ML estimates (not simulated directly).

Ti2InZr in P6_3/mmc / ML-r²SCAN (remark: without LO-TO splitting) / highest phonon wavenumber at q = 0 (without LO–TO splitting) 248 cm^-1
Li3VS4 in Fm-3m / ML-r2SCAN+U (remark: without LO-TO splitting) / highest phonon wavenumber at q = 0 (without LO–TO splitting) 449 cm^-1
MoTe5O18 in Pbca / ML-r²SCAN (remark: without LO-TO splitting) / highest phonon wavenumber at q = 0 (without LO–TO splitting) 936 cm^-1
SmDy3Si2Te2O8 in Cmce / ML-r²SCAN (remark: without LO-TO splitting) / highest phonon wavenumber at q = 0 (without LO–TO splitting) 1025 cm^-1
ScGa2I9 in P-3m1 / ML-r²SCAN (remark: without LO-TO splitting) / highest phonon wavenumber at q = 0 (without LO–TO splitting) 271 cm^-1
LaDyAg2Te4 in P2_12_12_1 / ML-r2SCANh (remark: without LO-TO splitting) / highest phonon wavenumber at q = 0 (without LO–TO splitting) 162 cm^-1
KLiTlBi in R3m / ML-r²SCAN (remark: without LO-TO splitting) / highest phonon wavenumber at q = 0 (without LO–TO splitting) 275 cm^-1
La9In3BRhO21 in P2_1 / ML-HSE (remark: without LO-TO splitting) / highest phonon wavenumber at q = 0 (without LO–TO splitting) 921 cm^-1